Approximate values from a learned model for possibly hypothetical materials

TlNaHAsO3 [C2] by ML-r2SCAN+rVV10 and r2SCAN -> largest longitudinal g 46 mV m/N
FeRuIn [Pnma] by ML-r2SCAN -> lead of parallel spins over the best other order 0 meV per magnetic atom
AgCu9 [C2/m] by ML-r2SCAN -> elastic constant (C12) 126 GPa
CuInGeSe4 [I-4], Sr on Se's site by ML-HSE06 (remark: further charges may be stable) -> transition level below conduction band (0/-1) 0.23 eV
Zn4CaI2N2Cl8 [P1] by ML-r2SCAN+rVV10 shifted to the HSE06 gap -> onset of direct absorption at 10 per μm 4.41 eV
Fe6HfSi6 [Immm] by ML-r2SCAN -> net moment 0.000 μB per atom
Pd7Be4Mn3La3Ac2 [Imm2] by ML-r2SCAN -> magnetisation 0.002 T
Fr4InAlBi4 [Pnma] by ML-DD-r2SCANH with spin-orbit coupling -> excess of the least direct gap over the band gap by DD-r2SCANH 0.036 eV